Surrogate-model predictions

- W2B(001)/ZrW2(100) interface: ML-predicted r2SCAN+rVV10 work of separation 6.41 J/m²
- Pa-3 PdAs2(110) on Im-3m V(110): ML-predicted r2SCAN+rVV10 work of separation 3.7 J/m²
- HfH2(101)/CuSe2(010) interface: ML-predicted r2SCAN+rVV10 work of separation 2.07 J/m²
- IrGe(001)/PdSi(101) interface: ML-predicted r2SCAN+rVV10 work of separation 2.56 J/m²
- HfRu(100)/CaMoO4(001) interface: ML-predicted r2SCAN+rVV10 (remark: this method failed a lab check: work of separation) work of separation 2.74 J/m²
- WC(10-11)/Na2S(110) interface: ML-predicted r2SCAN+rVV10 (remark: this method failed a lab check: work of separation) work of separation 1.13 J/m²
- Ce(111) deposited on LaScO3(010) (orthorhombic perovskite type): ML-predicted r2SCAN+rVV10 (remark: this method failed a lab check: a work of adhesion's change between two substrates) work of separation 2 J/m²
- Al(110)/KYS2(10-14) interface: ML-predicted r2SCAN+rVV10 (remark: this method failed a lab check: work of separation) work of separation 0.7 J/m²
- Pd13Te3(111)/YPt2(111) interface: ML-predicted r2SCAN+rVV10 work of separation 4.06 J/m²
- Pt(111)/Ge(100) interface: ML-predicted r2SCAN+rVV10 (remark: this method failed a lab check: work of separation) work of separation 3.17 J/m²
- Pd(111)/SrGa2Te4(010) interface: ML-predicted r2SCAN+rVV10 (remark: this method failed a lab check: work of separation) work of separation 1.1 J/m²
- TiSi2(010) (Cmcm)/CaCl2(100) interface: ML-predicted r2SCAN+rVV10 (remark: this method failed a lab check: work of separation) work of separation 0.62 J/m²
- Pm-3m LaPd3(110) on Fm-3m Al(100): ML-predicted r2SCAN+rVV10 work of separation 3.73 J/m²
- Ta(110) deposited on TaB(101) (CrB type): ML-predicted r2SCAN+rVV10 (remark: this method has passed no lab check, and failed one on pairs that react) work of separation 4.84 J/m²
- BaAg5(10-10)/Ba2Nb5O9(001) interface: ML-predicted r2SCAN+rVV10 work of separation 1.15 J/m²
- Sn(110)/tetragonal BaTiO3(100) interface: ML-predicted r2SCAN+rVV10 (remark: this method failed a lab check: work of separation) work of separation 0.66 J/m²
- Pb(111)/BiPO4(0001) interface: ML-predicted r2SCAN+rVV10 (remark: this method failed a lab check: work of separation) work of separation 0.65 J/m²
- TiAl(001)/CoF2(101) interface: ML-predicted r2SCAN+rVV10 (remark: this method failed a lab check: work of separation) work of separation 3.29 J/m²
- PtAs2(110)/ScNiBi(110) interface: ML-predicted r2SCAN+rVV10 work of separation 2.19 J/m²
- Pt2Si3(10-10)/SmSF(001) interface: ML-predicted r2SCAN+rVV10 (remark: this method failed a lab check: work of separation) work of separation 0.99 J/m²
- Sn(100) deposited on CaSnO3(001) (orthorhombic perovskite type): ML-predicted r2SCAN+rVV10 (remark: this method failed a lab check: a work of adhesion's change between two substrates) work of separation 1.01 J/m²
- CoAl(110) deposited on NiSi(011) (MnP type): ML-predicted r2SCAN+rVV10 (remark: this method has passed no lab check, and failed one on pairs that react) work of separation 3.58 J/m²
- Cu(100)/AlInN2(100) [wurtzite (11-20)] interface: ML-predicted r2SCAN+rVV10 (remark: this method failed a lab check: work of separation) work of separation 2.03 J/m²
- Fd-3m LaPt2(111) on Fm-3m CoSi2(111): ML-predicted r2SCAN+rVV10 work of separation 2.85 J/m²
- I4/mcm Ta2Ni(110) on Pm-3m ScPt3(111): ML-predicted r2SCAN+rVV10 work of separation 5.08 J/m²
- YGe(001)/RuAl(111) interface: ML-predicted r2SCAN+rVV10 work of separation 3.99 J/m²
- PtCoO2(0001)/PrB6(111) interface: ML-predicted r2SCAN+rVV10 work of separation 4.81 J/m²
- Al(111)/GeS(100) interface: ML-predicted r2SCAN+rVV10 (remark: this method failed a lab check: work of separation) work of separation 0.56 J/m²
- YZn(100)/Nb3B2(111) interface: ML-predicted r2SCAN+rVV10 work of separation 3.47 J/m²
- cubic LaAlO3(110)/orthorhombic CaSnO3(010) interface: ML-predicted r2SCAN+rVV10 work of separation 2.43 J/m²
- ZrSi2(001)/LuPd(100) interface: ML-predicted r2SCAN+rVV10 work of separation 3.01 J/m²
- F-43m ZnSe(110) on F-43m NdPdBi(110): ML-predicted r2SCAN+rVV10 work of separation 0.88 J/m²